Hf5Ga2.86Sn0.14? ML-estimated elastic constant c11 is 244 GPa.